Machine-learning estimates, not calculations

## cubic Ir(111)/orthorhombic K2S3(110) interface
surrogate r2SCAN+rVV10 results
remark: this method failed a lab check: work of separation
work of separation: 1.21 J/m²

## tetragonal HgCdTe2(112) [zincblende (110)]/rhombohedral RbNdSe2(10-14) interface
surrogate r2SCAN+rVV10 results
work of separation: 0.37 J/m²

## cubic SrTl(111)/orthorhombic GeS(100) interface
surrogate r2SCAN+rVV10 results
remark: this method failed a lab check: work of separation
work of separation: 0.87 J/m²

## CoAl(110) bonded to monazite-type LaPO4(010)
surrogate r2SCAN+rVV10 results
remark: this method failed a lab check: a work of adhesion's change between two substrates
work of separation: 0.56 J/m²

## cubic DyH2(110)/tetragonal GeO2(100) interface
surrogate r2SCAN+rVV10 results
remark: this method failed a lab check: work of separation
work of separation: 2.02 J/m²

## F-43m BeSe(110) on P42/nmc HfO2(001)
surrogate r2SCAN+rVV10 results
work of separation: 1.41 J/m²

## tetragonal Ta2B(001)/fcc Rh(100) interface
surrogate r2SCAN+rVV10 results
work of separation: 5.94 J/m²

## P-6m2 WC(10-11) on R3m Sb2TeSe2(0001)
surrogate r2SCAN+rVV10 results
remark: this method failed a lab check: work of separation
work of separation: 1.54 J/m²

## rock-salt HoS(100)/cubic FeRh(110) interface
surrogate r2SCAN+rVV10 results
work of separation: 2.05 J/m²

## P63/mmc Ti3Al(0001) on Pm-3m LaMg(110)
surrogate r2SCAN+rVV10 results
work of separation: 2.53 J/m²

## R-3m PdCoO2(0001) on Fd-3m SrPd2(111)
surrogate r2SCAN+rVV10 results
work of separation: 3.4 J/m²

## rock-salt NdSb(100)/trigonal Te(10-10) interface
surrogate r2SCAN+rVV10 results
remark: this method failed a lab check: work of separation
work of separation: 0.83 J/m²

## rhombohedral CuRhO2(10-14)/orthorhombic RuSb2(110) interface
surrogate r2SCAN+rVV10 results
work of separation: 1.83 J/m²

## P63/mcm Y5Ge3(10-10) on Pnma PtGe(101)
surrogate r2SCAN+rVV10 results
work of separation: 3.18 J/m²

## tetragonal Mo5Si3(110)/orthorhombic TiSi(001) interface
surrogate r2SCAN+rVV10 results
work of separation: 3.46 J/m²

## orthorhombic Pd3Te2(021)/fluorite ThO2(111) interface
surrogate r2SCAN+rVV10 results
remark: this method failed a lab check: work of separation
work of separation: 0.8 J/m²

## P6/mmm LaZn5(10-10) on Fm-3m ThN(100)
surrogate r2SCAN+rVV10 results
work of separation: 1.88 J/m²

## hexagonal Ta2GaC(0001)/trigonal NiTe2(0001) interface
surrogate r2SCAN+rVV10 results
work of separation: 2.61 J/m²

## tetragonal Nb21S8(100)/orthorhombic AlInN2(010) [wurtzite (10-10)] interface
surrogate r2SCAN+rVV10 results
remark: this method failed a lab check: work of separation
work of separation: 3.11 J/m²

## cubic MgAu(110)/cubic YB12(111) interface
surrogate r2SCAN+rVV10 results
work of separation: 2.69 J/m²

## cubic TiC(100)/rhombohedral SrNiF6(10-10) interface
surrogate r2SCAN+rVV10 results
remark: this method failed a lab check: work of separation
work of separation: 1.64 J/m²

## I-42d CdSiAs2(110) on P4/mmm K2PtCl4(111)
surrogate r2SCAN+rVV10 results
work of separation: 0.29 J/m²

## P63/mmc NbSe2(0001) on Pbcm TlF(001)
surrogate r2SCAN+rVV10 results
remark: this method failed a lab check: work of separation
work of separation: 0.37 J/m²

## Fm-3m YSe(100) on Pm-3m TbZn(100)
surrogate r2SCAN+rVV10 results
work of separation: 1.5 J/m²